Machine-learning estimates, not calculations

* Fd-3m LaRh2(100) on Pm-3m Cu3Au(100): ML-estimated r2SCAN+rVV10 work of separation W_sep 3.5 J m-2